Estimates, from a fitted model

# ML-estimated Debye temperature [K]
SnCu₂BaS₂O₂, 285
Cr₀.₀₅Ni₀.₉₅, 468
La0.8Mn2.2Sb0.4975Bi1.4925S0.01, 203
Pd₃Ga₄Te₁₆, 178
CoSnS, 399
PtCaS, 256
SrAg₁.₉₄Eu₀.₀₆Si₂, 300
HfI₂, 148
NbZn₂Rb₃O₆ [C2/m, #12], 295
LaSi₁₂Pt₄, 326
Hg5AlInSe8, 153
PtGa₄, 284
Mg₀.₇₅Zn₀.₂₅Cu₂Sb₂, 255
Ta₃Na₃Si₂O₁₃, 466
Cu₂VAl, 364
EuSi₃, 384